Surrogate-model predictions

Q: What does estimated r²SCAN+rVV10 give for CaAg (111) with a ZrSi₂ (010) overlayer?
A: The W_sep is 2.1 J/m2.

Task: estimate the estimated r²SCAN+rVV10 result for C2/m Ni3Sn4(001) on Fm-3m AcH2(110).
Answer: W_sep 1.6 J/m2

Task: estimate the estimated r²SCAN+rVV10 result for K (110)/C54-structured TiSi₂ (001) (remark: this method has passed no lab check, and failed one on pairs that react).
Answer: W_sep 0.8 J/m2

Q: What does estimated r²SCAN+rVV10 give for P4/mbm Nb3Si2(110) on P3221 SiO2(01-11) (remark: this method failed a lab check: work of separation)?
A: The W_sep is 2.1 J/m2.